formula; symmetry; theory; remark; result
amorphous WAlOxNy (W:Al = 96:4, O:N = 73:27); -; ML-r2SCAN+rVV10; a learned potential made the glass; Young's modulus of elasticity 71 GPa
film of Fm3̄m magnesium germanide (111) on Cmcm potassium cuprate(III) (110); -; ML-r2SCAN+rVV10 with HSE06 band edges; -; valence band offset Ev(Mg₂Ge) − Ev(KCuO₂) 2.64 eV
Mg2ZnO3; Cc; ML-r²SCAN; -; predicted band gap 3.01 eV
orthorhombic Ag5 Y1 (010) surface; Pnma; ML-RPBE; -; H adsorption energy (RPBE) -0.08 eV